Rough figures, taken from calculations and perturbed at random.

Method: approximate DFT-HSE06; property: partition energy (inside Si less inside Si0.75Ge0.25); structure: the Si-on-Si₀.₇₅Ge₀.₂₅(001) heterojunction with Te incorporated on an interfacial Ge or Si lattice site (1.66 x 10^14 cm^-2) (remark: the alloy is an ordered stand-in); value: about -0.03 eV.
In approximate r2SCAN (VASP, unrelaxed, k points: 2), the shift of the electron barrier associated with B_i in the a-Ti₀.₅₀(Si,Ge)0.50 layer of a contact to Si₀.₅Ge₀.₅ (site 2, coordination 3 Ti + 2 Ge + 4 Si, sample 16) is -0.18 eV.
Evaluating the segregation energy per defect for the Rh Σ19(331) GB + O (interstitial, site 1) with approximate r2SCAN (VASP, on a learned potential's structure, grain ang: 15, mesh ang: 32, relaxed ang: 10) gives about -1.34 eV.
The approximate r2SCAN+rVV10 with HSE06 band edges value of the hole barrier for delafossite PtCoO₂(0001) on top of orthorhombic antimony trisulfide (101) (remark: this method failed a lab check: a barrier's change between two metals on one substrate) is about 1.1 eV.
At the approximate DFT-HSE06 level, the binding energy (positive if they attract) (Fermi level at the valence band's top) for the P(Si)–As(Si) center in elemental silicon-I is about -0.97 eV.
The short answer is that the approximate DFT-HSE06 binding energy (positive if they attract) (between neutral defects) for Sb on Ge's site next to interstitial F in diamond-cubic Ge (Fd-3m) is 1.19 eV.
The entry for B in place of Ge at the interface of GaAs on Ge(110) (1.46×10¹⁴ per cm²) records the approximate DFT-r2SCAN segregation energy (from the interior of Ge) as 0.1 eV.
The approximate DFT-HSE06 transition level below conduction band (0/-2) for the C(Al)–C(Al) center in sapphire (aluminum(III) oxide) (remark: the host may rearrange around C_Al–C_Al(0); C_Al–C_Al(0) may not be converged) is about 2.51 eV.
The approximate DFT-r2SCAN data give the binding energy (positive if they attract) (Ti_Hf(0) + O_i(-2) → Ti_Hf–O_i(-2)) for the Oᵢ–Ti(Hf) center in monoclinic hafnium(IV) oxide as 0.06 eV.
The approximate DFT-HSE06 result for the binding energy (positive if they attract) (between neutral defects) of the Hf(Al)–F(O) center in rhombohedral lanthanum aluminium oxide (#167) is about -0.2 eV.
If approximate DFT-r2SCAN is used for Cl as an interstitial at the interface of AlAs on GaAs(001) (1.56×10¹⁴ per cm²), the resulting segregation energy (from the interior of AlAs) is 0.0 eV.
Result for substitutional C on Ge site 1 (3 Ge and 1 Si neighbors) in the film of the amorphous Ti₀.₅₀(Si,Ge)0.50/Si₀.₅Ge₀.₅ contact (sample 17), approximate r2SCAN (VASP, relaxed) level, shift of the electron barrier: about -0.04 eV.
The approximate r2SCAN+rVV10 with HSE06 band edges functional places the valence offset (film less substrate) for hexagonal tungsten diselenide (0001) on cubic gallium antimonide (111)A at -1.08 eV.
Going by approximate DFT-r2SCAN, the top of the highest hop in which the guest moves for Ti migration by the vacancy mechanism in HfO2 (P21/c, monoclinic, on Hf's site, paired with a vacancy of Hf, charge -4) should be about 2.68 eV.
Note on substitutional Ga on Ge or Si sites at the Si₀.₇₅Ge₀.₂₅/Si(110) interface (0.6 x 10^14 cm^-2) (remark: the alloy is an ordered stand-in): segregation energy (from the interior of Si) with approximate DFT-r2SCAN is about -0.11 eV.
Method: approximate r2SCAN+rVV10 with HSE06 band edges; property: valence offset (film less substrate); structure: cubic hafnium oxide (111) on rhombohedral bismuth selenide (0001); value: about -1.93 eV.
Modelling TaV2 on BAs(001) (remark: this method failed its lab check) with approximate r2SCAN with HSE06 band edges, one finds that the hole barrier is about 1.1 eV.
Going by approximate r2SCAN (VASP, relaxed, k points: 4), the segregation energy from the bulk for In for Si in plane 3 (site 1, with 2 Ge and 2 Si as neighbours) at a contact of amorphous Ti0.50(Si,Ge)0.50 on Si0.5Ge0.5, wide sample 1 should be about -0.1 eV.
